These calculated values have been blurred a little, so none is exact.

With the approximate r2SCAN+rVV10 with HSE06 band edges functional, the VBM of BiITe relative to Mo0.5W0.5Se2 for Mo0.5W0.5Se2 on BiITe (remark: this method failed a lab check: barrier for holes) works out to about 0.2 eV.
For the Cu(111)–RuO2(101) (rutile structure) interface, the approximate r2SCAN+rVV10 interface separation energy is 2.07 J m-2.
For the upper bound for the barrier height of long-range 3-D migration for Ar migration by the interstitial mechanism in AlN (P63mc, wurtzite, charge 0) (remark: r2SCAN's barrier changed by +0.46 eV from the smaller supercell to the larger, so it may not be converged in the cell's size), the approximate r²SCAN value is about 2.81 eV.
For a system consisting of B migration by the interstitial mechanism in TiN (Fm-3m, rock-salt), the approximate r²SCAN Em (3D) is 1.1 eV.
Within approximate r²SCAN, the trap level Et − Ev (+1/0) for Ga on Si's site next to interstitial O in 4H-SiC (P63mc) comes to -0.09 eV.
For reference, the approximate HSE06 with spin–orbit coupling VBM of In0.75Ga0.25As relative to In0.0625Al0.9375Sb for In0.75Ga0.25As/In0.0625Al0.9375Sb on GaSb(001) is about -0.19 eV.
